Within ML-r²SCAN+rVV10, amorphous silicon-carbon-nitrogen (52 at.% Si, 25 at.% C and 23 at.% N, mass density 2.965 g cm⁻³) (remark: a learned potential made the glass) is found to have an E of 276 GPa.